Estimated by a model fitted to DFT

When Pm-3m TmIn3 (110)/P-3m1 SnS2 (0001) is calculated with ML-estimated r2SCAN+rVV10 (remark: this method failed a lab check: work of separation), the work of separation is 1.4 J m-2.
When R-3m KPrO2 (0001)/F-43m GaN (110) is calculated with ML-estimated r2SCAN+rVV10, the work of separation is 0.6 J m-2.
When Zn (0001) on ZrC (110) is calculated with ML-estimated r2SCAN+rVV10 (remark: this method has passed no lab check, and failed one on pairs that react), the work of separation is 2.9 J m-2.
We ran ML-estimated r2SCAN+rVV10 on R-3m B6O (10-11)/C2/c CaAl4O7 (100) and found that its work of separation is 1.6 J m-2.
When I4/mmm ZrAl3 (101)/I4/mcm CuAl2 (211) is calculated with ML-estimated r2SCAN+rVV10, the work of separation is 2.6 J m-2.
When Fm-3m NaCl (100)/P-31m SrSb2O6 (10-12) is calculated with ML-estimated r2SCAN+rVV10, the work of separation is 0.5 J m-2.
We ran ML-estimated r2SCAN+rVV10 on Fm-3m HoN (100)/P42/mmc PtS (101) and found that its work of separation is 1.8 J m-2.
When P63/mmc Cd (0001)/P6/mmm CoSn (10-10) is calculated with ML-estimated r2SCAN+rVV10, the work of separation is 1.8 J m-2.
When P-3m1 Ag2F (10-10)/Fm-3m NiSi2 (110) is calculated with ML-estimated r2SCAN+rVV10, the work of separation is 1.5 J m-2.
When I4/mcm Mo5Si3 (101)/Pmmn Cu3Sn (100) is calculated with ML-estimated r2SCAN+rVV10, the work of separation is 3.1 J m-2.
We ran ML-estimated r2SCAN+rVV10 on I4/mcm Nb5Ge3(101) on Pna21 ZnGeN2(010) (remark: this method failed a lab check: work of separation) and found that its work of separation is 3 J m-2.
When P-3m1 Ta2C(10-10) on P63/mmc Ti(0001) is calculated with ML-estimated r2SCAN+rVV10, the work of separation is 7.3 J m-2.
We ran ML-estimated r2SCAN+rVV10 on Fm-3m Cu (110)/Cc Cu2SnS3 (010) (remark: this method failed a lab check: work of separation) and found that its work of separation is 1.9 J m-2.
We ran ML-estimated r2SCAN+rVV10 on Pm-3m NiAl (110)/Immm RbO (001) (remark: this method failed a lab check: work of separation) and found that its work of separation is 0.5 J m-2.
We ran ML-estimated r2SCAN+rVV10 on Pm-3n V3Sb(100) on R-3m Th3N4(0001) (remark: this method failed a lab check: work of separation) and found that its work of separation is 2.4 J m-2.
We ran ML-estimated r2SCAN+rVV10 on Im-3m Fe(110) on I41/amd ScVO4(110) (remark: this method failed a lab check: work of separation) and found that its work of separation is 1.8 J m-2.